These calculated values have been blurred a little, so none is exact

Q: What does approximate HSE06 give for La on Hf's site next to Ta on Hf's site in HfO2 (space group Pca21) (remark: some electrons of La_Hf–Ta_Hf(-5) may be the host's own; La_Hf–Ta_Hf(-5) may not be converged; some electrons of Ta_Hf(-4) may be the host's own)?
A: The pairing energy for La_Hf⁻¹ + Ta_Hf⁻⁴ -> (La_Hf–Ta_Hf)⁻⁵ (> 0 is attractive) is -0.91 eV.